| compound | symmetry | system | theory | remark | result |
|---|---|---|---|---|---|
| Si₂O₃(CN₂) | R32 | (022̄1) surface plane, from the bulk band edges | ML-HSE06 | - | IP 8.32 eV |
| SrBiS₂F(001) surface | P4/nmm | - | ML-r2SCAN+rVV10 | - | IP 5.35 eV |
| Rh | Fm-3m | dilute Sn solute | ML-r2SCAN | - | heat of solution with respect to the pure elemental solute -0.70 eV |
| IrO₂ (110)/Gd₃GaO₆ (110) interface | - | - | ML-r2SCAN+rVV10 with HSE06 band edges | this method failed a lab check; 4f levels left out | barrier height Φ_Bn 3.32 eV |
| BaCa₂MnPHF₄ | P1̄ | - | ML-GW (G0W0 from r2SCAN) | - | predicted band-gap energy 2.67 eV |
| crystalline RuTi on amorphous HfSiO4 | - | - | ML-r2SCAN | a learned potential made the glass; this method failed a lab check | gate electrode EWF 4.23 eV |
| a-Al₇₇Sn₁₅Ge₈ | - | - | ML-r2SCAN+rVV10 | a learned potential made the glass | mass density (ρ) 4.33 g/cm3 |
| Hf5VCo4 | P4/m | (100) surface | ML-r2SCAN | - | work function 3.86 eV |
| SrSi₆N₈ (100) with a NiSi₂ (111) overlayer | - | - | ML-r2SCAN+rVV10 | this method failed a lab check | interface separation energy 2.03 J/m^2 |
| Ba₃W₂O₉ (011̄2)/CdCN₂ (011̄2) heterointerface | - | - | ML-r2SCAN+rVV10 with HSE06 band edges | - | ΔE_v (Ba₃W₂O₉ relative to CdCN₂) -1.89 eV |
| AuGa on 4H-SiC (0001̄) | - | - | ML-r2SCAN with HSE06 band edges | this method failed a lab check | barrier height Φ_Bn 2.27 eV |
| YScO₃/PbHf₀.₇₅Ti₀.₂₅O₃ interface on CaZr₀.₇₅Ti₀.₂₅O₃(001) | - | - | an ML model of a dielectric-dependent hybrid with spin–orbit coupling | this method failed a lab check | ΔE_c (PbHf₀.₇₅Ti₀.₂₅O₃ relative to YScO₃) -2.67 eV |